compound  theory  remark  formation energy [eV atom⁻¹]
amorphous Co79Si21 oxide  ML-r2SCAN+rVV10  a learned potential made the glass  -2.0
amorphous Ni91Si9 oxide  ML-r2SCAN+rVV10  a learned potential made the glass  -1.6
amorphous Sn89Si6Mg5 oxide  ML-r2SCAN+rVV10  a learned potential made the glass  -1.8
amorphous Ge48Si12Te24Se16  ML-r2SCAN+rVV10  a learned potential made the glass  0.0
amorphous Ge–Sb–Te (46 at.% Ge, 29 at.% Sb and 25 at.% Te)  ML-r2SCAN+rVV10  a learned potential made the glass  0.1
amorphous Si-Ta-O-N (cation ratio Si:Ta = 78:22, N/(N+O) = 0.4)  ML-r2SCAN+rVV10  a learned potential made the glass  -2.1
amorphous Al72Sr17Si11 oxynitride with 14% N  ML-r2SCAN+rVV10  a learned potential made the glass  -2.9
amorphous Co–Ni–Zr–Hf (78 at.% Co, 8 at.% Ni, 8 at.% Zr and 6 at.% Hf)  ML-r²SCAN  a learned potential made the glass  0.0
amorphous Fe56B19Si19Nb6  ML-r²SCAN  a learned potential made the glass  -0.1
amorphous Fe75P9B11Ni5  ML-r²SCAN  a learned potential made the glass  0.0
amorphous Si51Hf42Ba7 oxide  ML-r2SCAN+rVV10  a learned potential made the glass  -3.3
amorphous Si45W30La25 oxide  ML-r2SCAN+rVV10  a learned potential made the glass  -2.9